Surrogate-model predictions for known or invented materials.

We ran ML-r2SCAN on Ta5Mo4Zn (P4/mmm) and found that its cohesive energy with spin-orbit coupling is 6.35 eV/atom. When Ba3Bi2Te2Se4 (R-3m) is calculated with ML-r2SCAN+rVV10, the cohesive energy with spin-orbit coupling is 3.69 eV/atom. We ran ML-r2SCAN on SrGe3MoPt2 (C222, No. 21) and found that its cohesive energy with spin-orbit coupling is 4.70 eV/atom. We ran ML-r2SCAN on YZr2NiRu2Al3 (Amm2) and found that its cohesive energy with spin-orbit coupling is 5.39 eV/atom. We ran ML-r2SCAN on Na4GeOsO6 (C2, No. 5) and found that its cohesive energy with spin-orbit coupling is 4.41 eV/atom. We ran ML-r2SCAN on Au2(Te2O5)(TeO3)2 (C2/c) and found that its cohesive energy with spin-orbit coupling is 3.44 eV/atom. We ran ML-r2SCAN on Na2Fe5Ge2RhAu6 (Pa-3) and found that its cohesive energy with spin-orbit coupling is 3.78 eV/atom. When Mg2Zn2Cd5Si2As8 (C2/c, No. 15) is calculated with ML-r2SCAN+rVV10, the cohesive energy with spin-orbit coupling is 2.78 eV/atom. When V3W (Pm-3n) is calculated with ML-r2SCAN, the cohesive energy with spin-orbit coupling is 5.39 eV/atom. We ran ML-r2SCAN on Mn2BiPd (I4/mmm) and found that its cohesive energy with spin-orbit coupling is 3.22 eV/atom. When RaSbTeO6 (P312, No. 149) is calculated with ML-r2SCAN, the cohesive energy with spin-orbit coupling is 4.23 eV/atom. When Mg14CdBi (Amm2, No. 38) is calculated with ML-r2SCAN, the cohesive energy with spin-orbit coupling is 1.69 eV/atom.